Estimates, from a fitted model

For each compound: ML-estimated unit-cell parameter c [nm]; ML-estimated temperature of fusion [K]; ML-estimated bulk modulus B [GPa]; ML-estimated formation enthalpy [eV/atom]; ML-estimated volume per atom V₀ [Å³ per atom]
V₃Co₂ (space group P4/mmm): 0.835 1600 199 -0.14 12.4
Cs₂CN₂ (space group I4/mmm): 0.939 860 24.6 -0.50 25
MnAs₁.₈₈Sb₀.₁₂F₁₂ (space group I4̄2d): 1.074 400 16.5 -2.4 14.7
GdIn2 (space group P63/mmc): 0.701 1500 60 -0.57 26
Na₂PbSnS₄ (space group I4̄2m): 0.920 1000 31.8 -0.9 24
SrNa₂V₂FeO₈ (space group P3̄m1): 0.856 1400 81 -2.5 13.2
Ba₆Al₂Ge₄O₁₇ (space group P6₃/mmc): 1.184 1900 89 -2.9 15.8
Ni2ScTaO6 (space group R3): 1.359 2200 192 -2.6 10.7